Pd (100)–monolayer ZrS3 interface | ML-r²SCAN+rVV10 | unrelaxed work of separation: 2.33 J/m²
Re (10-10)–monolayer GaTe interface | ML-r²SCAN+rVV10 | unrelaxed work of separation: 1.98 J/m²
Ti2CCl2–monolayer GaSe interface | ML-r²SCAN+rVV10 | unrelaxed work of separation: 0.23 J/m²
Fe (110)–monolayer InSe interface | ML-r²SCAN+rVV10 | unrelaxed work of separation: 2.31 J/m²
PdBi2–monolayer h-BN interface | ML-r²SCAN+rVV10 | unrelaxed work of separation: 0.27 J/m²
monolayer MoSi2N4 on Cu(111) | ML-r²SCAN+rVV10 | unrelaxed work of separation: 0.44 J/m²
TiTe2–monolayer α-In2Se3 (tetrahedral In down) interface | ML-r²SCAN+rVV10 | unrelaxed work of separation: 0.24 J/m²
monolayer PbI2 on Tl(10-10) | ML-r²SCAN+rVV10 | unrelaxed work of separation: 0.25 J/m²
Tl (0001)–monolayer BiOI interface | ML-r²SCAN+rVV10 | unrelaxed work of separation: 0.36 J/m²
Rh (111)–monolayer MoSi2N4 interface | ML-r²SCAN+rVV10 | unrelaxed work of separation: 0.55 J/m²
Bi (01-12)–monolayer ZrNCl interface | ML-r²SCAN+rVV10 | unrelaxed work of separation: 0.25 J/m²
VTe2–monolayer GaTe interface | ML-r²SCAN+rVV10 | unrelaxed work of separation: 0.24 J/m²
Cd (0001)–monolayer HfS2 interface | ML-r²SCAN+rVV10 | unrelaxed work of separation: 0.52 J/m²
PdBi2–monolayer ZrNCl interface | ML-r²SCAN+rVV10 | unrelaxed work of separation: 0.29 J/m²
Ti2CCl2–monolayer WSe2 interface | ML-r²SCAN+rVV10 | unrelaxed work of separation: 0.29 J/m²
Zr (10-10)–monolayer MoTe2 interface | ML-r²SCAN+rVV10 | unrelaxed work of separation: 1.80 J/m²
Pd (110)–monolayer Bi2Te3 interface | ML-r²SCAN+rVV10 | unrelaxed work of separation: 2.61 J/m²
Ag (100)–monolayer WSe2 interface | ML-r²SCAN+rVV10 | unrelaxed work of separation: 0.68 J/m²
monolayer ZrS3 on ZrTe2 | ML-r²SCAN+rVV10 | unrelaxed work of separation: 0.27 J/m²
PtTe2–monolayer GaSe interface | ML-r²SCAN+rVV10 | unrelaxed work of separation: 0.24 J/m²
Cu3Au (111)–monolayer SnSe interface | ML-r²SCAN+rVV10 | unrelaxed work of separation: 1.01 J/m²
WSi2 (110)–monolayer α-In2Se3 (octahedral In down) interface | ML-r²SCAN+rVV10 | unrelaxed work of separation: 1.44 J/m²
ZrSiS–monolayer MoSi2N4 interface | ML-r²SCAN+rVV10 | unrelaxed work of separation: 0.32 J/m²
Pd (110)–monolayer SnSe interface | ML-r²SCAN+rVV10 | unrelaxed work of separation: 3.11 J/m²